Surrogate-model predictions

| crystal | method | remark | interfacial work of separation [J/m^2] |
|---|---|---|---|
| NaCl-type ThSe(100) grown on hexagonal Cr2AlC(10-10) | ML-estimated r²SCAN+rVV10 | - | 1.19 |
| Pn-3m Cu2O(110) on F-43m NbRuSb(110) | ML-estimated r²SCAN+rVV10 | - | 2.37 |
| tetragonal TiSb2(110) grown on MAX-phase Zr2InN(0001) | ML-estimated r²SCAN+rVV10 | - | 3.49 |
| P4/mmm Sr2Nb5O9(001) on Cmcm SnSe(010) | ML-estimated r²SCAN+rVV10 | this method failed a lab check: work of separation | 1.01 |